| crystal | space group | functional | hole mass [m_e] |
|---|---|---|---|
| trigonal Ta2MnRa3O9 | P-3m1 | ML-r²SCAN+U | 3.3 |
| trigonal PuBaNa2F8 | P-31c | ML-r2SCAN | 37 |